Q: What does ML-DFT (r2SCAN) give for Ge₁₂IrSn₃O₃₂ (#217)?
A: The average volume per atom is 12.1 Å3/atom.

Q: What does ML-DFT (r2SCAN) give for LuTa2Ti6Rh6 (I4/mmm)?
A: The average volume per atom is 15.9 Å3/atom.